Surrogate-model predictions

| formula | symmetry | case | method | remark | result |
|---|---|---|---|---|---|
| monoclinic ZrO2 | - | In_Zr-Ti_Zr pair | ML-predicted HSE06 | - | stabilization energy of the pair in In_Zr(-1) + Ti_Zr(0) → In_Zr–Ti_Zr(-1) 0.14 eV |
| ferroelectric orthorhombic HfO2 | - | P_Hf substitution next to Ti in place of one Hf atom | ML-predicted HSE06 | - | energy released by the reaction P_Hf(+1) + Ti_Hf(0) → P_Hf–Ti_Hf(+1) 0.44 eV |
| wurtzite GaN | - | Br-on-N substitution directly beside the Nb-on-Ga substitution | ML-predicted HSE06 | shallow levels aren't counted | transition level above valence band (+3/+2) 1.38 eV |
| 4H-SiC | P63mc | nearest-neighbour configuration of an interstitial Cl atom and Mg at a site normally held by Si | ML-predicted HSE06 | shallow levels aren't counted | (0/-1) level measured from the valence band maximum 0.88 eV |
| Al2O3 | - | Mn on interstitial sites carrying total charge +4, θ-phase | ML-estimated HSE06 | - | activation energy for migration 1.64 eV |
| HfZrO4 | Pc | zinc in place of one hafnium atom beside substitutional magnesium on the hafnium sublattice, an ordered alloy | ML-estimated HSE06 | shallow levels aren't counted | transition level above valence band (-1/-2) 1.37 eV |
| cubic BN | - | Ge occupying one B site adjacent to the C-on-B substitution | ML-HSE06 | shallow levels aren't counted | energy of the 0/-2 transition above the valence band top 5.71 eV |
| alpha-quartz SiO2 | - | Mg on Si's site next to interstitial Cu | surrogate HSE06 | - | binding energy (positive if they attract) (Fermi level at mid-gap) 2.9 eV |
| wurtzite AlN | P63mc | V_Al vacancy paired with the Al vacancy | surrogate HSE06 | - | binding energy (attraction positive) for v_Al(-3) + v_Al(-3) → v_Al–v_Al(-6) -2.89 eV |